Machine-learning estimates for known or invented materials (not simulated directly):

Cu3YSc2Se6 [C2]
functional: ML-r²SCAN
compression modulus: 68 GPa